Estimates, from a fitted model

Columns: ML-estimated enthalpy of formation [eV atom⁻¹]; ML-estimated volume per atom [Å³]; ML-estimated room-temperature thermal conductivity [W/(m K)]
Nd2Hf1.3Zr0.7O7, -3.83, 13.8, 1.6
F4 Se1, -1.68, 15.7, 1.3
Ge1 O4 W1, -1.97, 10.7, 6.5
Hf2 Pb2 Pt1 S8, -1.07, 22, 1.1
Cr1 Se4, -0.37, 23, 2.3
ZrClS4, -1.14, 24, 2.8
Bi1.69Sb0.31S3, -0.31, 25, 0.70
K2 Se3 Si1, -1.16, 31, 0.9
Al12 O19 Sr1, -3.48, 9.3, 7.7
Ir4 O20 Pr4 Zr3, -2.63, 12.8, 2.8
Na4AlRe2Br15, -1.10, 31, 0.57
Se0.94Te0.06, 0.02, 28, 1.0
Al2 O5 Zn2, -2.73, 10.3, 10
C3 K1 N5 Sr1, -0.49, 15.2, 3.1
Mg0.9Ni0.1O, -2.88, 9.3, 13
In1 Se1 Ta5, -0.25, 18.6, 6.3
Ag1 Ge1 N1 O1, -0.56, 14.3, 3.4
Mg4Se, -0.49, 22, 22
In1.64Sn0.36O3, -1.91, 12.7, 6.8
Cs1 O3 P1 (P3_1, trigonal), -2.59, 18.8, 1.4
Fe1.64Ga1.36O4 (Fd-3m, cubic), -1.91, 10.6, 6.9
MgMn4, -0.02, 14.2, 9
Be1 O4 Se1, -1.54, 12.4, 11
Fe2 P1 V1 (Fm-3m, cubic), -0.52, 11.3, 8
Ni2 O8 W3, -1.75, 10.6, 6.0
H2 O2 Sr1, -2.01, 12.0, 8
Ag2 S5, -0.04, 21, 0.75
Ag3 P1, 0.03, 17.5, 26
Cl7 Mn1 Sm1, -1.73, 26, 1.0
Yb6RuBr2O10, -3.08, 14.5, 3.4
ZrGe, -0.92, 18.6, 16
Au2 F12 Pd2 Sr1, -1.80, 15.5, 1.3